Estimates, from a fitted model

# ML-estimated band gap [electronvolts]; ML-estimated volume per atom [Å³]; ML-estimated formation enthalpy per atom [eV/at.]
K3NdSb2Te8 0.8 37 -0.76
BaBi₂S₄ 1.3 27 -0.92
Be₀.₂Br₂Zn₀.₈ 5.2 30 -1.16
CsNb₃S₂O₁₂ 3.5 15.3 -2.26
YbBi₂AsO₇ 3.1 14.5 -2.05
CsGaBr₃ 3.5 36 -1.52
F2 6.1 15.2 -0.22
ZrGe0.3Sn0.7Te4 0.42 30 -0.64
Ti0.75Zr0.25O2 3.4 10.7 -3.39
Ba₉Li₈Si₃Se₂O₁₃ 3.8 17.2 -2.63
Sn₀.₉₉₅Re₀.₀₀₅Se₂ 1.1 26 -0.42
HoSeCl 3.0 28 -2.32
P-42c Cu0.95Co0.05AlBr4 4.1 29 -1.13
RbPb₂Cl₃F₂ 4.6 24 -1.92
CeNbTlSe₃ 0.56 25 -1.28
Ca1.5Mg0.5YFe3O8 2.0 11.4 -2.59
AgMg₂GaTe₄ 1.9 31 -0.66
YOBr₀.₄₉I₀.₅₁ 4.8 23 -3.15
Rb₃SbS₃ 2.8 34 -1.12
Pr₄Se₂.₉Te₀.₁O₄ 1.9 20 -2.98
RbDyZnS3 3.3 25 -1.76
Cu₃NbS₃.₇Se₀.₃ 2.5 20 -0.70
CdSm₂Te₂O₂ 2.0 23 -2.32
Hf₁.₄Ti₀.₆O₄ 3.6 11.4 -3.63
LaBaI5O16 4.3 16.6 -1.07
Cs₄As₂W₃O₁₆ 3.8 17.8 -2.12
CaSnSi0.3Ge0.7O5 4.7 12.5 -2.52
Pnma PrTmO3 5.4 14.5 -3.85
La₃ScCoSe₇ 0.9 25 -1.85
MnP₀.₉₅Ta₀.₀₅S₃ 2.8 21 -0.71
Fe₂.₉Mn₀.₁P₄O₁₄ 2.6 11.9 -2.24
Al₀.₁₈In₀.₈₂P 1.8 24 -0.42